According to ML-r²SCAN, AgZn2YS4 [I-42m] has an elastic constant (C33) of 87 GPa.
At the ML-r²SCAN level, HfTe2O8 [C2/c] shows an electron polaron binding of 126 meV.
At the ML-r²SCAN level, ZnAl2(TeO3)4 [Pc] shows an electron density of states mass of 3.1 m_e.
At the ML-r2SCAN+rVV10 level, cubic TiRe(100) on top of monoclinic SrGa4O7(100) shows an interface dipole of -0.03 eV.
According to ML-r²SCAN, Al4In3Bi9Se6S18 [P-1] has a vibrational free energy (1000 K) of -419 meV/atom.
At the ML-r²SCAN level, Sr6HfIn3O10 [R-3] (at 300 K) shows a lattice thermal conductivity in 100 nm grains of 1.85 W/(m K).
At the ML-r²SCAN level, SrCa5MnAg5Se2 [P-42m] shows a largest spin moment within a sphere of 4.19 μB.
At the ML-r²SCAN level, NdAuCd [P6_3mc] shows a daylight through a 10 nm film of 28.3 %.
According to ML-r2SCAN+U, Ag(HF2)3 [Cm] has an estimated least direct gap of 1.58 eV.
At the ML-r2SCAN+U level, UGa4TeO12 [P-31m] (at 300 K) shows a frequency below which heat is carried (90%) of 191 cm-1.
According to ML-r2SCAN+rVV10, cubic MgAu(110) on top of cubic KBr(100) has a shortest distance across of 2.91 Å.
At the ML-r²SCAN level, Ca4Pd3Ga [Pmm2] shows a reflectance (550 nm) of 54.8 %.
At the ML-r2SCAN shifted to the HSE06 gap level, LiMgAlP2 [P2_1/c] shows a direct absorption at 589 nm of 0.1 per μm.
According to ML-r²SCAN, KU2O6 [Fm-3m] (at 300 K) has a four phonon percent of heat carrying phonons scattering of 15.3.
According to ML-r²SCAN, Fe4CoPd3 [Im-3m] has an interband ε2 (0.5 eV) of 36.1.
At the ML-r²SCAN level, a neutral Ge vacancy in TiGe2 [Fddd] (Ge-rich) shows a change of net moment of 0.00 μB.
According to ML-r2SCAN+rVV10, WSeS [P-3m1] has a vibrational free energy (100 K) of 41.5 meV/atom.
At the ML-r2SCAN+rVV10 level, cubic NiAl(110) on top of cubic CoAl2O4(100) shows a shortest distance across of 1.79 Å.
According to ML-r2SCAN+U, CaTi3HgO8 [P6_3mc] (at 300 K) has a lattice thermal conductivity (c) of 1.69 W/(m K).
At the ML-r2SCAN shifted to the HSE06 gap level, Ba4RhCu2O10 [Cmc2_1] shows an estimated onset above band gap of 0.043 eV.
According to ML-r²SCAN, PdGaO [P2_13] has a Young's modulus of 117 GPa.
According to ML-r²SCAN, a neutral F monovacancy (V_F) in SrMnAsF [P4/nmm] (F-rich) has a change of net moment of 1.00 μB.
According to ML-HSE06 with spin–orbit coupling, an Al0.625Ga0.375P0.625Sb0.375/In0.5Al0.5As0.75P0.25 heterostructure grown on GaAs(001) has an estimated first layer's gap of 1.41 eV.
At the ML-r²SCAN level, Tb2DyGaSn4 [P-6] shows an interband ε2 (1.25 eV) of 32.2.